Estimates for ideal, clean interfaces

Formula & Functional & Remark & Work of separation [J/m^2] \\
\hline
Ti (0001) deposited on BaO (001) & ML-estimated r2SCAN+rVV10 & this method failed a lab check: a work of adhesion's change between two substrates & 1.63 \\